Every entry in this file is a machine-learned estimate of what the listed functional would return, not a calculated or measured result. Some random noise has been added.

Estimated work of adhesion (energy per area to part the interface into relaxed surfaces, leaving the impurity where the energy is lower) for Cr(110) deposited over an amount of N equivalent to 0.75 ML on anti-CdI2-type Ta2C(01-12) (remark: this method has passed no lab check, and failed one on pairs that react) (ML-r2SCAN+rVV10): 2.9 J/m².
ML-r2SCAN predicts the segregation energy (minimum dopant energy over interface sites minus its energy within the semiconductor) for Al at an interstitial site at the Si(001) face beneath a layer of BaGe6 (remark: an idealized interface) to be -2.9 eV.
The predicted binding energy for P on the Zr sublattice and one N atom in place of a host O atom on neighbouring sites in ZrO2 (P21/c) (remark: all defects neutral), using ML-HSE06, is about 4.0 eV.
What does ML-HSE06 give for the pair binding energy of SiGe, ordered as zinc blende (the real alloy is random) with the Al_i defect sitting right next to one Cu atom in place of a host Ge atom (remark: all defects neutral)? 3.33 eV.
Method: ML-r2SCAN; property: dopant segregation energy (positive if the dopant prefers the semiconductor interior to every interface site); structure: the Ni2Ge (Co2Si type)/Si(110) interface with one Pt atom in an interstitial position (remark: an idealized interface); value: -2.3 eV.
[ML-HSE06] The neutral-pair binding energy for Sr substituting for Si in the first coordination shell of Pd at a site normally held by Si in SiGe, ordered as zinc blende (the real alloy is random) is 1.0 eV.
Modelling one Re atom in place of a host In atom next to interstitial Ru in bixbyite In2O3 (remark: all defects neutral) with ML-HSE06, one finds that the pairwise binding energy is about 0.5 eV.
Here the relaxed work of adhesion for Bi(0001)/Mo-ended rhombohedral MoB2-type MoB2(0001) with O at 1.14 monolayer coverage between film and substrate (remark: not checked against measurements) is given by ML-r2SCAN as 0.35 J/m2.
The entry for Ag(111) on YB6(111) (calcium hexaboride structure) with 9.2 atoms of H per square nanometre where the two meet (remark: this method has passed no lab check, and failed one on pairs that react) records the ML-r2SCAN+rVV10 work of separation as about 0.81 J/m².
The relaxed work of separation (impurity left on the energetically preferred surface) that ML-r2SCAN assigns to RuAl(110)/MoB2(10-14) (rhombohedral MoB2 structure) with S at a coverage of 0.19 ML between film and substrate (remark: not checked against measurements) is 1.6 J/m2.
